A fitted model's guesses for known or invented materials (not calculations)

ML-PBEsol run on Sr4Ni3C5 (C2/m, No. 12) finished: shear modulus = 28.0 GPa
ML-r²SCAN run on Sc3Zn2Ru4 (C2/m, No. 12) finished: shear modulus = 51 GPa
ML-r²SCAN run on TmMnGe (Pnma, No. 62) finished: shear modulus = 59 GPa
ML-r²SCAN run on Ca3La2Ge5 (Cmcm) finished: shear modulus = 39.6 GPa
ML-PBEsol run on NbFePd4 (Cmmm, No. 65) finished: shear modulus = 79 GPa
ML-r2SCAN+U+rVV10 run on Cs2La2Ti3O10 (Pm) finished: shear modulus = 42.9 GPa
ML-r²SCAN run on Ti2NbO2Cl (Amm2, No. 38) finished: shear modulus = 47.7 GPa
ML-r2SCAN+rVV10 run on Ge2SbPSe2 (P3m1, No. 156) finished: shear modulus = 22.7 GPa